Machine-learning estimates for possibly hypothetical materials (not simulated directly):

We ran ML-r2SCAN+rVV10 with HSE06 band edges on I41md NbP(001) on P63/mmc WS2(0001), fit 2 (remark: this method failed a lab check) and found that its electron Schottky barrier is 0.65 eV.
When Sc(0001) deposited on Sr-ended SrSnO3(010) is calculated with ML-r2SCAN+rVV10 with HSE06 band edges, the electron Schottky barrier is -0.24 eV.